Machine-learning estimates, not calculations

Sb2Te (0001) (P-3m1) on a Cs2PtCl6 (100) (Fm-3m) substrate by ML-predicted r²SCAN+rVV10 (remark: this method failed a lab check: work of separation) => work of separation 0.1 J/m²
R-3m PtTe(0001) on R-3m RbYS2(0001) by ML-predicted r²SCAN+rVV10 (remark: this method failed a lab check: work of separation) => work of separation 0.4 J/m²
BN (110) (zinc blende structure) covered by Cu (001) by ML-predicted r²SCAN+rVV10 (remark: this method failed its lab check) => work of separation 1.4 J/m²
I4/mmm Ba2ZrO4(001) on P63/mmc MoTe2(0001) by ML-predicted r²SCAN+rVV10 => work of separation 0.4 J/m²
ZrCoBi (110) (F-43m) with a V (100) (Im-3m) overlayer by ML-predicted r²SCAN+rVV10 (remark: this method failed a lab check: work of separation) => work of separation 3 J/m²
AlN (11−20) (wurtzite structure) covered by Sr (001) by ML-predicted r²SCAN+rVV10 (remark: this method failed its lab check) => work of separation 1.2 J/m²
Zr$_3$GeO$_8$ (001) (I-42m) with a Cu (100) (Fm-3m) overlayer by ML-predicted r²SCAN+rVV10 (remark: this method failed a lab check: work of separation) => work of separation 1.2 J/m²
SnSe$_2$ (0001) (P-3m1) with a PdSb$_2$ (100) (Pa-3) overlayer by ML-predicted r²SCAN+rVV10 (remark: this method failed a lab check: work of separation) => work of separation 0.4 J/m²
MoSe$_2$ (0001) (P6$_3$/mmc) with a SrGa$_2$Te$_4$ (010) (Cccm) overlayer by ML-predicted r²SCAN+rVV10 => work of separation 0.3 J/m²
VC (110) (rock salt structure) covered by CuPd (110) by ML-predicted r²SCAN+rVV10 (remark: this method has passed no lab check, and failed one on pairs that react) => work of separation 3.9 J/m²
InSe (0001) (P-6m2) with a FeRh (100) (Pm-3m) overlayer by ML-predicted r²SCAN+rVV10 (remark: this method failed a lab check: work of separation) => work of separation 1.9 J/m²
LiF (100) (Fm-3m) with a HfRu (110) (Pm-3m) overlayer by ML-predicted r²SCAN+rVV10 (remark: this method failed a lab check: work of separation) => work of separation 0.6 J/m²
LiF (100) (Fm-3m) with a Hf$_2$S (0001) (P6$_3$/mmc) overlayer by ML-predicted r²SCAN+rVV10 (remark: this method failed a lab check: work of separation) => work of separation 0.6 J/m²
Ti$_5$Si$_3$ (10-10) (P6$_3$/mcm) with a Li (100) (Im-3m) overlayer by ML-predicted r²SCAN+rVV10 => work of separation 1.9 J/m²
LiF (100) (Fm-3m) with an Ag (110) (Fm-3m) overlayer by ML-predicted r²SCAN+rVV10 (remark: this method failed a lab check: work of separation) => work of separation 0.4 J/m²
RbHgF$_3$ (110) (Pm-3m) with a ZnS (110) (F-43m) overlayer by ML-predicted r²SCAN+rVV10 => work of separation 1.1 J/m²
P4/nmm Ta2Se(001) on Pnma HfSi(210) by ML-predicted r²SCAN+rVV10 => work of separation 0.6 J/m²
LaAsTe (100) (Pnma) with a CoPt (100) (P4/mmm) overlayer by ML-predicted r²SCAN+rVV10 (remark: this method failed a lab check: work of separation) => work of separation 2.4 J/m²
P-6m2 NbN(10-10) on P63/mmc MgMoN2(10-12) by ML-predicted r²SCAN+rVV10 (remark: this method failed a lab check: work of separation) => work of separation 2 J/m²
Pm-3m YMg(110) on P63/mmc Ta4AlC3(0001) by ML-predicted r²SCAN+rVV10 => work of separation 3.1 J/m²
PtCoO$_2$ (11−20) (delafossite structure) covered by Al (111) by ML-predicted r²SCAN+rVV10 (remark: this method has passed no lab check, and failed one on pairs that react) => work of separation 3.3 J/m²
HfC (100) (Fm-3m) with a TaB (001) (Cmcm) overlayer by ML-predicted r²SCAN+rVV10 => work of separation 3 J/m²
MgB$_9$N (0001) (R-3m) with a LuMg (111) (Pm-3m) overlayer by ML-predicted r²SCAN+rVV10 (remark: this method failed a lab check: work of separation) => work of separation 3.2 J/m²
R-3m PtTe(0001) on P6/mmm YSi2(10-11) by ML-predicted r²SCAN+rVV10 => work of separation 0.8 J/m²
Al (110) (Fm-3m) with an Ir (110) (Fm-3m) overlayer by ML-predicted r²SCAN+rVV10 => work of separation 6.7 J/m²
NaI (100) (Fm-3m) with a NbAs$_2$ (10-1) (C2/m) overlayer by ML-predicted r²SCAN+rVV10 (remark: this method failed a lab check: work of separation) => work of separation 0.3 J/m²
BaSe (100) (Fm-3m) with a Ta$_4$AlC$_3$ (0001) (P6$_3$/mmc) overlayer by ML-predicted r²SCAN+rVV10 (remark: this method failed a lab check: work of separation) => work of separation 1.2 J/m²
BaZrO$_3$ (100) (Pm-3m) with a PtSi (100) (Pnma) overlayer by ML-predicted r²SCAN+rVV10 (remark: this method failed a lab check: work of separation) => work of separation 2 J/m²
TaSe$_3$ (10-1) (P2$_1$/m) with a WB (001) (I4$_1$/amd) overlayer by ML-predicted r²SCAN+rVV10 => work of separation 0.8 J/m²
P4/mmm MnGa(001) on Fd-3m LuRh2(111) by ML-predicted r²SCAN+rVV10 => work of separation 4.1 J/m²
SiO$_2$ (01-11) (P3$_2$21) with a LiTl (110) (Pm-3m) overlayer by ML-predicted r²SCAN+rVV10 (remark: this method failed a lab check: work of separation) => work of separation 1.6 J/m²
K$_3$As (10-10) (P6$_3$/mmc) with a TaN (10-10) (P-62m) overlayer by ML-predicted r²SCAN+rVV10 (remark: this method failed a lab check: work of separation) => work of separation 1.5 J/m²